Estimated by a model fitted to DFT

We ran ML-predicted HSE06 on a Lu_Al substitution next to Mg on the Al site in theta-Al2O3 (remark: shallow levels aren't counted) and found that its +1/0 thermodynamic level (from VBM) is 0.24 eV.

When Ni on Si's site next to Y on Si's site in hafnon, HfSiO4 is calculated with ML-HSE06 (remark: shallow levels aren't counted), the -1/-2 thermodynamic level (from VBM) is 2.54 eV.